## orthorhombic Zn₃Au₅Cu₂ [Ibam]
ML-DFT-r2SCAN results
visible transmittance T_vis at a film thickness of 10 nm: 40.1 %

## SmB2C2 [P4/mbm]
ML-DFT-r2SCAN results
visible transmittance T_vis at a film thickness of 10 nm: 63.1 %

## tetragonal TcW₇Si₂ [P4/mmm]
ML-DFT-r2SCAN results
visible transmittance T_vis at a film thickness of 10 nm: 15.8 %

## cubic In₂Mg₂YLa [P4̄3m]
ML-DFT-r2SCAN results
visible transmittance T_vis at a film thickness of 10 nm: 25.2 %

## orthorhombic LaMg₄P₄Ru₆Rh [Pbam]
ML-DFT-r2SCAN results
visible transmittance T_vis at a film thickness of 10 nm: 25.7 %

## tetragonal Ca₂ZrNBi [P4/mmm]
ML-r2SCAN+rVV10 results
visible transmittance T_vis at a film thickness of 10 nm: 52.1 %

## tetragonal Ru₂Ni₂Fe₁₃V₂Al [P4̄m2]
ML-DFT-r2SCAN results
visible transmittance T_vis at a film thickness of 10 nm: 16.5 %

## orthorhombic Co₃La₄Ge₈ [Pmm2]
ML-DFT-r2SCAN results
visible transmittance T_vis at a film thickness of 10 nm: 27.5 %

## triclinic SnGa₆Y [P1̄]
ML-DFT-r2SCAN results
visible transmittance T_vis at a film thickness of 10 nm: 10.9 %

## tetragonal Al₄Zn₅ [I4/mmm]
ML-DFT-r2SCAN results
visible transmittance T_vis at a film thickness of 10 nm: 9.9 %

## orthorhombic La₆P₂Se₃O [Cmmm]
ML-r2SCAN+rVV10 results
visible transmittance T_vis at a film thickness of 10 nm: 76.4 %

## hexagonal SnPbYb [P6̄2m]
ML-DFT-r2SCAN results
visible transmittance T_vis at a film thickness of 10 nm: 18.5 %